In place of calculations or measurements, all entries below give a machine-learned model's estimate of what the named method would yield. Some random noise has been added.

Modelling Cu(111) on TiO2-ended SrTiO3(001) (cubic perovskite structure) with an amount of Ti equivalent to 0.60 ML between them (remark: this method failed a lab check: a work of adhesion's change between two substrates) with ML-estimated r2SCAN+rVV10, one finds that the relaxed film-substrate work of separation is 3.2 J/m2.
The interfacial segregation energy (energy at the preferred interface site, taking the semiconductor interior as zero) that ML-estimated r2SCAN assigns to an interstitial Pd atom where Rh2Ge meets Si(001) (remark: an idealized interface) is -1.4 eV.
In ML-estimated r2SCAN+rVV10, the relaxed work of adhesion associated with In(101) deposited over 5.9e14 atoms/cm² of C on TaN(10-10) (tungsten carbide structure) (remark: this method has passed no lab check, and failed one on pairs that react) is 1.3 J/m².
The ML-estimated r2SCAN functional places the relaxed work of adhesion for W(110) on rock salt-type HfN(110) with a sheet density of 8.1e14 N atoms per cm² trapped beneath the film (remark: not checked against measurements) at 3.36 J/m².
For Bi(0001) on AlN(10-10) (wurtzite structure) with C at a dose of 8.3e14 cm^-2 where the two meet (remark: this method failed its lab check), the ML-estimated r2SCAN+rVV10 relaxed interfacial work of separation is 0.64 J/m².
For the Zr_i defect located at the Ge(111)/Tl boundary (remark: an idealized interface), ML-estimated r2SCAN gives the best-site segregation energy (interface minus semiconductor interior) as about -1.55 eV.
[ML-estimated HSE06] The pair binding energy (neutral charge states, negative if unbound) for a defect pair in Ge with Te at a site normally held by Ge next to substitutional In is 1.6 eV.
